Surrogate-model predictions

## zircon-type hafnium orthosilicate, Be interstitial defect paired with a C-on-O substitution
ML-HSE results
remark: shallow levels aren't counted
(6+/4+) charge transition level above the VBM: 1.75 eV

## gallium(III) arsenide, H interstitial defect paired with a Cr interstitial defect
ML-HSE results
remark: shallow levels aren't counted
(+/0) charge transition level above the VBM: 0.68 eV

## zinc-blende GaP (F-43m), Be on Ga's site next to I on P's site
ML-HSE results
remark: shallow levels aren't counted
(+/-) charge transition level above the VBM: 2.17 eV

## ferroelectric orthorhombic hafnia, Ta-on-Hf substitution paired with a K-on-Hf substitution
ML-estimated HSE results
remark: shallow levels aren't counted
(3-/5-) charge transition level above the VBM: 5.63 eV

## carbon (Fd-3m), O interstitial defect paired with substitutional B
ML-HSE results
remark: shallow levels aren't counted
(-/3-) charge transition level above the VBM: 5.12 eV

## sinoite (disilicon dinitride oxide), Se-on-N substitution paired with a Mg-on-Si substitution
surrogate HSE results
remark: shallow levels aren't counted
(+/0) charge transition level above the VBM: 1.09 eV

## m-zirconium dioxide, vacancy on the O sublattice paired with a Cu-on-Zr substitution
estimated HSE results
remark: shallow levels aren't counted
(-/3-) charge transition level above the VBM: 4.5 eV

## cubic boron arsenide, K interstitial defect paired with a Hf-on-B substitution
ML-estimated HSE results
remark: shallow levels aren't counted
(2+/0) charge transition level above the VBM: 1.69 eV

## rutile stannic oxide (P4_2/mnm), Si-on-Sn substitution paired with a Na-on-Sn substitution
estimated HSE results
remark: shallow levels aren't counted
(-/2-) charge transition level above the VBM: 1.44 eV

## h-BN (P63/mmc), N on B's site next to Sn on B's site
surrogate HSE results
remark: shallow levels aren't counted
acceptor ionization energy (0/-): 3.48 eV

## cubic Y2O3 (Ia-3), Sc on Y's site next to Ti on Y's site
ML-estimated HSE results
remark: shallow levels aren't counted
(-/2-) charge transition level above the VBM: 5.54 eV

## alpha-aluminum oxide (R-3c), native O interstitial paired with a Ca-on-Al substitution
ML-estimated HSE results
remark: shallow levels aren't counted
(-/3-) charge transition level above the VBM: 4.65 eV